Surrogate-model predictions

Compound	Method	Remark	Ideal work of separation [J m-2]
CoGa(110)/Rb2Se(110)	estimated r2SCAN+rVV10	this method failed a lab check: work of separation	0.63
NbPd3(001)/Cu2ZnGeSe4(001)	estimated r2SCAN+rVV10	this method failed a lab check: work of separation	2.25
P63/mmc Zr2InN(10-10) on Fm-3m Co(111)	estimated r2SCAN+rVV10	-	2.24
SrRuO3(100)/Rh(110)	estimated r2SCAN+rVV10	-	2.52
Nb(110)/LuVO4(110)	estimated r2SCAN+rVV10	this method failed a lab check: work of separation	1.97
R-3m Bi2Te2S(0001) on P2/c LuTaO4(010)	estimated r2SCAN+rVV10	-	0.28
TiRu(110)/Ti2GaN(0001)	estimated r2SCAN+rVV10	-	4.97
YCu5(0001)/Mg4Ta2O9(0001)	estimated r2SCAN+rVV10	this method failed a lab check: work of separation	1.49